Estimated by a model fitted to DFT

A complex of Ni at the Ge position and Sc at the Ge position in argutite (GeO2) was studied in ML-estimated HSE06 hybrid DFT, where its binding energy (positive if they attract) (Ni_Ge(0) + Sc_Ge(0) → Ni_Ge–Sc_Ge(0)) equals 0.77 eV.